# Surrogate-model predictions for possibly hypothetical materials (not simulated directly)

When NiCoIr2O6 (space group P2/m) is calculated with ML-r²SCAN+U (remark: without LO-TO splitting), the maximum zone-center phonon frequency (no LO-TO splitting) is 674 cm-1. When Nb2CS2/1L h-BN is calculated with ML-r²SCAN+rVV10, the work per unit area to rigidly separate the interface is 0.30 J/m^2. We ran ML-r²SCAN+rVV10 with HSE06 band edges on P63/mmc WSe2(0001) on P21/m V2O5(001) and found that its ΔE_v (WSe2 relative to V2O5) is 2.43 eV. We ran ML-r²SCAN+rVV10 with HSE06 band edges on a rhombohedral NaInS2(10-11)/cubic Mg3NF3(100) junction and found that its ΔE_v (NaInS2 relative to Mg3NF3) is 0.24 eV.